Surrogate-model predictions for real and hypothetical materials (not first-principles results):

## ZnSnP₂ (110)/YF₃ (010) junction
ML-r2SCAN+rVV10 with HSE06 band edges results
VBO (ZnSnP₂ − YF₃): 5.68 eV

## IrF₃ (iridium(III) fluoride) in P6₃/mmc, #194, (10-10) slab
ML-r²SCAN results
surface energy σ: 0.77 J/m^2

## BeSnAs2 in I-42d, Sc on Sn's site, in the growth that favours it most
ML-r2SCAN with HSE06 band edges results
remark: further charges may be stable
midgap formation energy: 1.17 eV

## Y₂Ag₂O₂SSe in P4mm, #99, sulfur vacancy
ML-r2SCAN with HSE06 band edges results
remark: further charges may be stable
ε(1+/0) − Ev: 0.63 eV

## amorphous Si38Sc34Al28 oxynitride with 27% N
an ML model of a learned potential results
mass density: 3.12 g cm⁻³

## C₁₀H₈I₄N₂Zn in P-1, #2
ML-r2SCAN+rVV10 results
hole eff. mass: 3.6 m_0

## Cu₂ZnSiTe₂S₂ in C2, #5, silver replacing copper, in the growth that favours it most
ML-r2SCAN with HSE06 band edges results
remark: further charges may be stable
midgap formation energy: 0.21 eV

## CdGa18P18S in P1, As on P's site
an ML model of the study of a defect (r2SCAN, against HSE06's band edges) results
remark: further charges may be stable
defect formation energy for a midgap Fermi level, minimized over the allowed atomic chemical potentials: 0.02 eV

## (010) Na₃Ag surface in Pmmn, #59
ML-r²SCAN results
surface energy σ: 0.27 J/m^2

## Sr₂VO₃(PO₄) in Cm, #8
ML-r²SCAN results
average electron effective mass: 9.0 m_0

## K₂PbIn₂O₆ in C2/m, #12
ML-r2SCAN, quasi-harmonic to first order results
αV/3 at 300 K (r2SCAN): 12.9 10⁻⁶/K

## (110) Re₁₄Tc₇Os₃N₁₂ surface in Pmn2₁, #31
ML-r²SCAN results
vacuum work function: 4.95 eV

## Ca₃In₂Sb₄ in C2/c, #15
ML-r2SCAN+rVV10 results
rigidity modulus: 19.8 GPa

## Sr₃Ca₃Co₇Ni₇B₄ in I4mm, #107
ML-r²SCAN results
rigidity modulus: 43.3 GPa

## (11-20) RaSr₂MgSi₂O₈ surface in P-3m1, #164
ML-r²SCAN results
surface energy σ: 1.08 J/m^2

## amorphous Si72Sc17Be8Al3 oxynitride with 37% N
ML-r²SCAN results
remark: a learned potential made the glass
formation energy: -2.29 eV per atom

## Ba₂MgO₃ in Fddd, #70
ML-r²SCAN results
remark: without LO-TO splitting
highest phonon wavenumber at q = 0 (without LO–TO splitting): 580 1/cm

## Ag (111) deposited on Ti-terminated Mn5Si3-structured Ti₅Si₃ (0001)
ML-r2SCAN+rVV10 results
remark: this method failed a lab check
W_sep: 2.32 J/m^2

## non-crystalline Si₀.₈₂Nb₀.₁₈O₂.₀₉
an ML model of a learned potential results
mass density: 2.55 g cm⁻³

## amorphous Ga18Ge11S71
ML-r²SCAN results
remark: a learned potential made the glass
static dielectric constant ε0: 7.6

## HfP2Se6 in R3
ML-HSE results
estimated electronic band gap: 2.45 eV

## (211) HfMnPt₄Si₂ surface in I4₁/amd, #141
ML-r²SCAN results
surface energy σ: 1.58 J/m^2

## (10-14) TiVC₂ surface in R-3m, #166
ML-r²SCAN results
E_ads(H) from r2SCAN: -0.14 eV

## Cu₃VS₄ in P-43m, #215, bismuth replacing copper
ML-r2SCAN with HSE06 band edges results
remark: further charges may be stable
ε(1+/0) − Ev: 1.05 eV